1. FeAsO4 (P6422): ML-HSE06 electronic dielectric constant 2.90
2. InBr3 (Pnma): ML-r2SCAN and r2SCAN+rVV10 electronic dielectric constant 3.93
3. MgCa2Ga2N4 (Pnna): ML-r2SCAN r2SCAN-calculated ε_inf 5.49
4. Cs28HgGe7P14 (R-3): ML-r2SCAN r2SCAN-calculated ε_inf 5.76